Estimates, from a fitted model

For each compound: ML-estimated high-frequency dielectric constant; ML-estimated melting temperature T_m [K]; ML-estimated Debye temperature θ_D [K]
ZnBaGe₂N₄: 5.1, 1677, 470
potassium arsenide KAs₃: 7.4, 730, 180
Mg₂As₁.₇₆P₀.₂₄O₇: 2.83, 1428, 540
Cl3TeV: 4.81, 536, 160
tantalum iron bromide TaFe₂Br₁₁: 4.69, 565, 130
aluminum gallium nitride Al₀.₃₅Ga₀.₆₅N: 4.71, 2256, 700
LiCoMo₂S₈: 8.4, 1002, 270
magnesium rhodium sulfide MgRh₂S₄: 8.7, 1633, 330